{"formula": "SrAu2Ag", "sg": "Cmcm", "case": "Ag and Au on each other's sites, charge: 0", "xc": "ML-r2SCAN", "antisite pair formation energy (nearby sites) [eV]": 0.10}
{"formula": "SiMn3Se", "sg": "Pnma", "case": "Si and Mn on each other's sites, charge: 0", "xc": "ML-r2SCAN", "antisite pair formation energy (nearby sites) [eV]": 1.96}